Surrogate-model predictions

At the estimated HSE06 level, interstitially diffusing Y, q = +3 in 3C-SiC shows a diffusion barrier of 2.41 eV.